Estimated by a model fitted to DFT

1. wurtzite GaN, nearest-neighbor pair of a Cr_i interstitial and Mg replacing a Ga atom: ML-predicted HSE06 (remark: shallow levels aren't counted) ε(+2/+1) above the valence band maximum 1.14 eV
2. HfZrO4 (space group Pc), Mg on Hf's site next to interstitial Mn, an ordered alloy: ML-predicted HSE06 (remark: shallow levels aren't counted) transition level above valence band (+2/+1) 2.16 eV
3. β-Ga2O3 (space group C2/m), nearest-neighbor pair of Zr on the Ga site and Nb replacing a Ga atom: ML-predicted HSE06 (remark: shallow levels aren't counted) ε(+2/+1) above the valence band maximum 3.17 eV
4. bulk hexagonal BN, single H interstitial next to one Ge atom in place of a host B atom: estimated HSE06 (remark: shallow levels aren't counted) energy of the +2/0 transition above the valence band top 1.24 eV
5. diamond cubic Si, P on the Si sublattice and a single Cd atom replacing Si on neighbouring sites: ML-HSE06 (remark: shallow levels aren't counted) transition level above valence band (+1/0) 0.15 eV
6. α-Al2O3, Ba on Al's site next to Fe on Al's site: ML-estimated HSE06 (remark: shallow levels aren't counted) ε(-1/-2) referenced to the valence band edge 4.85 eV
7. rutile TiO2 (space group P42/mnm), In_Ti-Cl_i pair: ML-estimated HSE06 (remark: shallow levels aren't counted) transition level above valence band (-1/-2) 2.88 eV
8. zinc-blende InP (space group F-43m), interstitial H next to interstitial Na: ML-estimated HSE06 (remark: shallow levels aren't counted) +2/0 ionization level above the VBM 0.87 eV
9. monoclinic HfO2 (space group P21/c), Li on Hf's site next to Mo on Hf's site: ML-predicted HSE06 (remark: shallow levels aren't counted) +2/+1 level relative to the VBM 0.71 eV
10. 3C-SiC, N on Si's site next to interstitial Na: estimated HSE06 (remark: shallow levels aren't counted) +1/0 thermodynamic level (from VBM) 1.87 eV
11. InGaZnO4 (space group P2/m), nearest-neighbour configuration of the Nb_Ga substitutional defect and the Zr-on-Zn substitution, an ordered alloy: ML-HSE06 (remark: shallow levels aren't counted) transition level above valence band (+4/+2) 2.83 eV
12. hexagonal La2O3, In_La-Sc_La pair: ML-estimated HSE06 (remark: shallow levels aren't counted) position of the +1/0 level above the VBM 0.6 eV
13. wurtzite AlN, nearest-neighbour pair of the Fe interstitial and Hf substituting for Al: ML-predicted HSE06 (remark: shallow levels aren't counted) E(+1/0) − E_VBM 4.62 eV
14. rutile GeO2, F_O-Y_Ge pair: ML-predicted HSE06 (remark: shallow levels aren't counted) transition level above valence band (+1/0) 0.33 eV